Output of a DFT surrogate (not calculations)

When MgPSe3(0001) on top of GaSb(111)A is calculated with ML-r2SCAN+rVV10 with HSE06 band edges, the conduction offset (film less substrate) is 0.1 eV.
When AgAlTe2(101) on top of InPS4(100) is calculated with ML-r2SCAN+rVV10 with HSE06 band edges, the conduction offset (film less substrate) is 0.0 eV.
We ran ML-r2SCAN+rVV10 with HSE06 band edges on TaBO4(110) on top of MoSe2(0001) and found that its conduction offset (film less substrate) is -0.1 eV.
When Bi2Se3(0001) on top of GdTaO4(010) is calculated with ML-r2SCAN+rVV10 with HSE06 band edges (remark: 4f levels left out), the conduction offset (film less substrate) is -2.9 eV.
We ran ML-r2SCAN+rVV10 with HSE06 band edges on Amm2 BaTiO3(010) on I-42d CuGaSe2(101) and found that its conduction offset (film less substrate) is -0.4 eV.
We ran ML-r2SCAN+rVV10 with HSE06 band edges on SrBi2O4(100) on top of InP(100) and found that its conduction offset (film less substrate) is 0.5 eV.
When ZnAl2O4(110) on top of Ba2MgWO6(100) is calculated with ML-r2SCAN+rVV10 with HSE06 band edges, the conduction offset (film less substrate) is 1.4 eV.
When R-3m Ba3V2O8(0001) on Cmc21 Si2N2O(110) is calculated with ML-r2SCAN+rVV10 with HSE06 band edges, the conduction offset (film less substrate) is -2.5 eV.
When BeTe(110) on top of Ba2ZnN2(110) is calculated with ML-r2SCAN+rVV10 with HSE06 band edges, the conduction offset (film less substrate) is 0.7 eV.
When In2Ge2O7(010) on top of SnO2(110) is calculated with ML-r2SCAN+rVV10 with HSE06 band edges, the conduction offset (film less substrate) is 1.2 eV.
When SiGe(110) on top of CdTe(110) is calculated with ML-r2SCAN+rVV10 with HSE06 band edges, the conduction offset (film less substrate) is 0.6 eV.
When Pbam PbZrO3(011) on F-43m TiCoSb(110) is calculated with ML-r2SCAN+rVV10 with HSE06 band edges, the conduction offset (film less substrate) is 0.2 eV.
We ran ML-r2SCAN+rVV10 with HSE06 band edges on Mg2GeO4(111) on top of SnO2(101) and found that its conduction offset (film less substrate) is 2.4 eV.
When Pnma Sb2Se3(101) on Cm ScAl3N4(010) [wurtzite (11-20)] is calculated with ML-r2SCAN+rVV10 with HSE06 band edges, the conduction offset (film less substrate) is -2.4 eV.
When SrF2(111) on top of Ga2Te5(121) is calculated with ML-r2SCAN+rVV10 with HSE06 band edges, the conduction offset (film less substrate) is 3.2 eV.
We ran ML-r2SCAN+rVV10 with HSE06 band edges on Si(100) on top of LaYO3(001), coincidence cell 4 and found that its conduction offset (film less substrate) is -1.8 eV.
We ran ML-r2SCAN+rVV10 with HSE06 band edges on P21 Te2O5(001) on P-4m2 CdZnTe2(100) [zincblende (110)], fit 3 and found that its conduction offset (film less substrate) is -1.0 eV.
We ran ML-r2SCAN+rVV10 with HSE06 band edges on P-3m1 SnSe2(0001) on P-3m1 La2O3(0001) and found that its conduction offset (film less substrate) is -4.1 eV.
We ran ML-r2SCAN+rVV10 with HSE06 band edges on SnSe(100) [Pnma] on top of BaHI(001) and found that its conduction offset (film less substrate) is -1.0 eV.
We ran ML-r2SCAN+rVV10 with HSE06 band edges on Immm Li2PdO2(011) on 4H SiC(10-10), fit 2 and found that its conduction offset (film less substrate) is -1.2 eV.
When Cs2GeF6(111) on top of YOF(0001) is calculated with ML-r2SCAN+rVV10 with HSE06 band edges, the conduction offset (film less substrate) is -0.8 eV.
When Pnma P2O5(100) on F-43m GaAs(100), fit 2 is calculated with ML-r2SCAN+rVV10 with HSE06 band edges, the conduction offset (film less substrate) is -0.1 eV.
We ran ML-r2SCAN+rVV10 with HSE06 band edges on NaBr(100) on top of MgTe2(100) and found that its conduction offset (film less substrate) is 1.7 eV.
When AlP(110) on top of hexagonal CdSe(10-10) is calculated with ML-r2SCAN+rVV10 with HSE06 band edges, the conduction offset (film less substrate) is 0.9 eV.